Estimates for ideal, clean interfaces

the Ni2Ge(100)/ZrTe5(010) interface was studied in surrogate r2SCAN+rVV10, where its work per unit area to separate the interface into two free surfaces equals 0.9 J/m2.